Surrogate-model predictions

1. zinc-blende GaAs, F atom occupying an As site paired with I replacing an As atom: surrogate HSE06 (remark: shallow levels aren't counted) transition level for +4/+2 relative to the VBM 0.03 eV
2. silicon, nearest-neighbor pair of a N_i interstitial and an extra, interstitial Cu atom: ML-HSE06 (remark: shallow levels aren't counted) (+2/+1) level measured from the valence band maximum 0.01 eV